Estimates for ideal, clean interfaces

When fcc Cu(111)/rhombohedral Sr2NI(11-20) is calculated with ML-estimated r²SCAN+rVV10 (remark: this method failed a lab check: work of separation), the work of separation is 1 J/m².

When B2 TlCl(110)/orthorhombic SrCaGe(001) is calculated with ML-estimated r²SCAN+rVV10, the work of separation is 1.1 J/m².

When B2 SmRh(100)/hexagonal TaSi2(0001) is calculated with ML-estimated r²SCAN+rVV10, the work of separation is 4.4 J/m².

We ran ML-estimated r²SCAN+rVV10 on body-centered cubic V(111)/cubic HfO2(111) (remark: this method failed a lab check: work of separation) and found that its work of separation is 2.1 J/m².

We ran ML-estimated r²SCAN+rVV10 on β-DyH2(110)/cubic Yb(110) and found that its work of separation is 1.7 J/m².

We ran ML-estimated r²SCAN+rVV10 on marcasite-type NiSb2(010)/β-TeO3(01-12) (remark: this method failed a lab check: work of separation) and found that its work of separation is 1.9 J/m².

We ran ML-estimated r²SCAN+rVV10 on V(110) deposited on Mo2C(101) (remark: this method has passed no lab check, and failed one on pairs that react) and found that its work of separation is 5.1 J/m².

We ran ML-estimated r²SCAN+rVV10 on I4/mmm ZrH2(101) on P42/mnm MgH2(101) (remark: this method failed a lab check: work of separation) and found that its work of separation is 1.4 J/m².

We ran ML-estimated r²SCAN+rVV10 on Fm-3m KI(100) on P-43m Cu3NbS4(100) and found that its work of separation is 0.5 J/m².

We ran ML-estimated r²SCAN+rVV10 on Cmm2 V2MoO8(010) on Pm-3m BaSnO3(100) and found that its work of separation is 1.2 J/m².

We ran ML-estimated r²SCAN+rVV10 on P4/mmm MnPt(001) on Fd-3m ZrW2(100) and found that its work of separation is 4.9 J/m².

We ran ML-estimated r²SCAN+rVV10 on tetragonal Nb3Si(100)/SiO2(100) (P4_12_12) (remark: this method failed a lab check: work of separation) and found that its work of separation is 2.6 J/m².

We ran ML-estimated r²SCAN+rVV10 on rhombohedral Ca2AsI(10-14)/chalcopyrite-type CuPN2(101) and found that its work of separation is 2.1 J/m².

We ran ML-estimated r²SCAN+rVV10 on P-3c1 Mg4Ta2O9(0001) on Pnma YAlO3(110) and found that its work of separation is 2 J/m².

We ran ML-estimated r²SCAN+rVV10 on tetragonal Ba2HfS4(001)/orthorhombic CaSO4(010) and found that its work of separation is 0.6 J/m².

We ran ML-estimated r²SCAN+rVV10 on P42/nmc HfO2(001) on I4/mcm TlInTe2(110) and found that its work of separation is 0.5 J/m².

When tetragonal Hf3Te2(001)/t-ZrO2(001) is calculated with ML-estimated r²SCAN+rVV10 (remark: this method failed a lab check: work of separation), the work of separation is 0.5 J/m².

We ran ML-estimated r²SCAN+rVV10 on orthorhombic FeAl6(100)/orthorhombic YF3(010) (remark: this method failed a lab check: work of separation) and found that its work of separation is 0.6 J/m².

We ran ML-estimated r²SCAN+rVV10 on cubic TaN(100)/inverse perovskite Ti3AlN(110) and found that its work of separation is 3.8 J/m².

We ran ML-estimated r²SCAN+rVV10 on cubic BeSe(111)A/trigonal Ac2O3(0001) and found that its work of separation is 1.6 J/m².

When CrB-type NiB(010)/face-centered cubic Pt(100) is calculated with ML-estimated r²SCAN+rVV10, the work of separation is 3.7 J/m².

When hexagonal YGa2(11-20)/tetragonal Pt2Si(101) is calculated with ML-estimated r²SCAN+rVV10, the work of separation is 3 J/m².

We ran ML-estimated r²SCAN+rVV10 on cubic SrTl(100)/orthorhombic Nb3B4(001) and found that its work of separation is 2.5 J/m².

When Pd(111) deposited on Sc-terminated ScB2(0001) is calculated with ML-estimated r²SCAN+rVV10 (remark: this method has passed no lab check, and failed one on pairs that react), the work of separation is 5 J/m².

When cubic LaS(100)/cubic BaF2(110) is calculated with ML-estimated r²SCAN+rVV10 (remark: this method failed a lab check: work of separation), the work of separation is 1 J/m².

When cubic FeSi(110)/cubic PbSe(100) is calculated with ML-estimated r²SCAN+rVV10, the work of separation is 1.1 J/m².

When orthorhombic ScGe(111)/inverse perovskite Ti3InN(100) is calculated with ML-estimated r²SCAN+rVV10, the work of separation is 2.8 J/m².

When P4132 Ta3Al2C(100) on P63/mcm Nb5N6(10-10) is calculated with ML-estimated r²SCAN+rVV10, the work of separation is 3.9 J/m².

When P63/mmc MnSb(10-11) on Fdd2 Ag2O3(010) is calculated with ML-estimated r²SCAN+rVV10 (remark: this method failed a lab check: work of separation), the work of separation is 4.3 J/m².

When I4/mcm Ta2B(211) on I4/mmm VNi3(001) is calculated with ML-estimated r²SCAN+rVV10, the work of separation is 5.4 J/m².

We ran ML-estimated r²SCAN+rVV10 on cubic TiIr3(111)/tetragonal V8N(100) and found that its work of separation is 5.9 J/m².

We ran ML-estimated r²SCAN+rVV10 on P63/mmc RhTe(10-10) on P42/mnm Bi2MgO6(110) (remark: this method failed a lab check: work of separation) and found that its work of separation is 1.3 J/m².